amorphous Hf0.6Er0.4O1.1N0.47 on 4H-SiC | ML-r2SCAN with hybrid band edges (remark: a learned potential made the glass; this method failed a lab check; 4f levels left out) | CBO (Hf₀.₆Er₀.₄O₁.₁N₀.₄₇ relative to 4H-SiC) 0.1 eV
film of a-P₂Hf₂O₉ on GaN | ML-r2SCAN with hybrid band edges (remark: a learned potential made the glass; this method failed a lab check) | CBO (P₂Hf₂O₉ relative to GaN) 3.4 eV
film of a-Si₀.₇Ti₀.₃O₂ on Ge | ML-r2SCAN with hybrid band edges (remark: a learned potential made the glass; this method failed a lab check) | CBO (Si₀.₇Ti₀.₃O₂ relative to Ge) 2.5 eV
film of a-La₀.₇B₀.₃O₁.₂₉N₀.₁₄ on 4H-SiC | ML-r2SCAN with hybrid band edges (remark: a learned potential made the glass; this method failed a lab check) | CBO (La₀.₇B₀.₃O₁.₂₉N₀.₁₄ relative to 4H-SiC) 0.6 eV
film of a-Sr₀.₇Zn₀.₃O on GaN | ML-r2SCAN with hybrid band edges (remark: a learned potential made the glass; this method failed a lab check) | CBO (Sr₀.₇Zn₀.₃O₁ relative to GaN) 0.8 eV
film of a-Al₀.₇La₀.₃O₁.₂₉N₀.₁₄ on GaN | ML-r2SCAN with hybrid band edges (remark: a learned potential made the glass; this method failed a lab check) | CBO (Al₀.₇La₀.₃O₁.₂₉N₀.₁₄ relative to GaN) 2.1 eV
film of a-Zn₀.₆Ho₀.₄O₁.₂ on 4H-SiC | ML-r2SCAN with hybrid band edges (remark: a learned potential made the glass; this method failed a lab check; 4f levels left out) | CBO (Zn₀.₆Ho₀.₄O₁.₂ relative to 4H-SiC) -1.1 eV
film of a-Ta₀.₈Pr₀.₂O₂.₃ on 1L WS₂ | ML-r2SCAN with hybrid band edges (remark: a learned potential made the glass; this method failed a lab check; 4f levels left out) | CBO (Ta₀.₈Pr₀.₂O₂.₃ relative to WS₂) 1.1 eV